Values estimated by a neural network for possibly hypothetical materials:

When an amorphous SiO2/HfO2 gate stack with 50% Li–50% Mo oxide dipole layer is calculated with ML-DFT (r2SCAN) (remark: a learned potential made the glass; this method failed a lab check; the HfO2 is largely crystalline), the Vth change is -0.761 V.
When monolayer ZrS3 on Pd(111) is calculated with ML-r2SCAN+rVV10, the unrelaxed work of adhesion is 1.81 J m-2.
When LaAuAsO in P4/nmm is calculated with ML-DFT (r2SCAN), the bulk modulus is 81 GPa.
When In0.125Ga0.875As/Al0.25Ga0.75As0.8125Sb0.1875 on GaAs(001) is calculated with ML-HSE06+SOC (remark: this method failed a lab check), the conduction band offset of Al0.25Ga0.75As0.8125Sb0.1875 with respect to In0.125Ga0.875As is 0.37 eV.